formula	symmetry	case	functional	ionization potential [eV]
orthorhombic Gd4GeO8	Pnma, orthorhombic	(101) surface plane, from the bulk band edges	ML-r²SCAN	5.63